Estimates, from a fitted model

For each compound: ML-estimated high-frequency permittivity; ML-estimated band gap [eV]
Zn₀.₉Co₀.₁Se 6.2 2.51
K2TlZnGaS4 4.6 2.91
NiO₄PRb 2.6 4.23
BeC₄K₂O₄ 2.6 3.75
BaLiSe₂ 5.2 1.70
HgAs2S1.6O2.4 5.5 2.54
CrSe₃ 12 0.51
CdO₄Sb₂ [Fd3̄m] 4.4 3.07